Machine-learning estimates for real and hypothetical materials (not first-principles results)

C13H11Cl3O5 (P6_3mc, no. 186) | ML-r2SCAN+rVV10 | estimated band gap 3.60 eV
C12H8Cl2CoAs4Se2 (P-1, no. 2) | ML-HSE06 | estimated band gap 2.50 eV
Li2SnGeSe4 (Cm, no. 8), (0 0 1) surface plane | ML-r2SCAN+rVV10 | surface energy 0.31 J/m2
MgAl2Se4(0001)/ZnSnP2(110) heterostructure | ML-r2SCAN+rVV10 with HSE06 band edges | valence offset (film less substrate) 0.02 eV
amorphous Zr77Hf23 oxynitride with 58% N | ML-r2SCAN with HSE06's shift (remark: a learned potential made the glass; this method failed a lab check) | estimated Tauc gap 2.89 eV
a-Al–Si–O–N (30.1 at.% Al, 9.5 at.% Si, 53.2 at.% O and 7.3 at.% N) | ML-r²SCAN (remark: a learned potential made the glass) | estimated gap with tail states 3.61 eV
LuMg(100)/CrCl3(0001) interface | ML-r2SCAN+rVV10 with HSE06 band edges (remark: this method failed a lab check) | electron barrier 0.93 eV
CdF2(110)/PbTe(111) heterostructure | ML-r2SCAN+rVV10 with HSE06 band edges | valence offset (film less substrate) -4.62 eV
amorphous Pb43Ca44Co13 | ML-r²SCAN (remark: a learned potential made the glass) | density 5.97 g/cm³
gallium ferrite (Pna2_1, no. 33), Ga self-interstitial (Ga_i) | ML-DD-RSH-CAM (remark: further charges may be stable) | transition level above valence band (+1/0) 4.49 eV
BaLa7Bi3Sb9 (P2_1, no. 4) | ML-HSE06 | estimated band gap 0.00 eV
RaNiP2O8 (P4/n, no. 85), (1 2 1) surface plane | ML-r2SCAN+D4 | ionization potential 7.32 eV